Approximate values: calculated results with some random noise added.

For reference, the approximate HSE06 metastable (1+/0) charge transition level below the CBM for a K–Zr defect pair (Kᵢ–Zr_{Si}) in alpha-quartz SiO₂ is 1.32 eV.
Approximate HSE06+SOC predicts the VBO (CdS₀.₈₇₅Se₀.₁₂₅ − Zn₀.₁₂₅Mg₀.₈₇₅Se) for the CdSSe (12.5% Se)/ZnMgSe (12.5% Zn) interface, pseudomorphic on InP(001) to be 0.18 eV.
The approximate HSE06 number for the highest saddle-point energy for solute jumps of N migration by the vacancy mechanism in SrTiO3 (I4/mcm, tetragonal, on O's site, paired with a vacancy of O, charge +1) (remark: The test that the top is a first-order saddle didn't settle) is 1.4 eV.
Density functional theory with approximate HSE06 puts the binding energy of the complex (E_F at midgap, energy released on pairing) for an In–In defect pair (In_{Si}–In_{Si}) in Si at 0.03 eV.
Going by approximate r2SCAN, the (0/1−) charge transition level above the VBM for a vacancy–Si defect pair (V_{In}–Si_{In}) in CuAu-I ordered In₀.₅Ga₀.₅As (ordered alloy phase) should be about -0.5 eV.
According to approximate r²SCAN+rVV10 with HSE06 band edges, the barrier height Φ_Bn for the AlN(11−20)/Al(111) interface equals about 2.26 eV.
Turning to Cl migration by the interstitial mechanism in Y3Al5O12 (Ia-3d, garnet, charge -1) (remark: In r2SCAN a form with the displaced host atom further from the guest, or the host further rearranged, lies up to 0.7 eV below the lowest compact form), the approximate r2SCAN E_m along [1 -1 1] amounts to about 1.39 eV.
We report the approximate r2SCAN E_seg,min for W solute in Pt at 750 K as -0.17 eV.
Approximate r2SCAN | diffusion of Ni-site Ta via Ni vacancies in Ni | vacancy formation energy E_f | about 1.9 eV
Estimated binding energy of the complex (neutral defects, energy released on pairing) for a vacancy–C defect pair (V_{N}–C_{N}) in hexagonal BN (remark: C_N–v_N(0) has rearranged away from the named sites) (approximate HSE06): 3.47 eV.
The approximate r2SCAN prediction for the (0/3−) charge transition level above the VBM of an In–C defect pair (In_{Hf}–C_{O}) in monoclinic HfO₂ is 2.73 eV.
